Estimated by a model fitted to DFT

[ML-estimated HSE06] rhombohedral perovskite LaAlO3, Sb on the La sublattice immediately neighbouring Li occupying one Al site (remark: shallow levels aren't counted): transition level above valence band (+1/0) = 0.71 eV
[ML-HSE06] monoclinic ZrO2, Na on Zr's site next to Sn on Zr's site (remark: shallow levels aren't counted): transition level for 0/-1 relative to the VBM = 0.67 eV
[estimated HSE06] zinc-blende InP, interstitial Li immediately neighbouring one Li atom in place of a host In atom (remark: shallow levels aren't counted): position of the 0/-1 level above the VBM = 0.02 eV
[ML-predicted HSE06] beta-Ga2O3 (C2/m), first-neighbour pair formed by C occupying one O site and a single Se atom replacing O (remark: shallow levels aren't counted): ε(+2/0) − E_V = 2.19 eV
[ML-estimated HSE06] zinc-blende CdTe, Li_Cd-Sn_Cd complex (remark: shallow levels aren't counted): +1/-1 level, VBM-referenced = 1.17 eV
[ML-estimated HSE06] Hf0.5Zr0.5O2 in hafnia's polar orthorhombic form, with Hf and Zr in alternate (001) planes, Ta on Hf's site next to interstitial C (remark: shallow levels aren't counted): transition level above valence band (+5/+1) = 2.91 eV
[ML-estimated HSE06] hexagonal GaN, N vacancy beside La in place of one Ga atom (remark: shallow levels aren't counted): transition level above valence band (+2/+1) = 0.65 eV
[estimated HSE06] cubic Y2O3, F on O's site next to interstitial Mn (remark: shallow levels aren't counted): position of the +2/+1 level above the VBM = 3.26 eV
[ML-HSE06] beta-Si3N4, Ge_Si-Be_i complex (remark: shallow levels aren't counted): 0/-2 thermodynamic level (from VBM) = 4.97 eV
[ML-estimated HSE06 hybrid DFT] HfSiO4 (I41/amd), Lu on Hf's site next to interstitial vanadium (V, which isn't a vacancy) (remark: shallow levels aren't counted): (2+/1+) charge transition level above the VBM = 2.82 eV
[ML-HSE06] zinc-blende GaAs, Ta_Ga-Zn_Ga pair (remark: shallow levels aren't counted): thermodynamic 0/-1 level above the valence band = 1.22 eV
[ML-estimated HSE06] cubic GaSb, Ga on the Sb sublattice and the Nb-on-Ga substitution side by side (remark: shallow levels aren't counted): 0/-1 level, VBM-referenced = 0.2 eV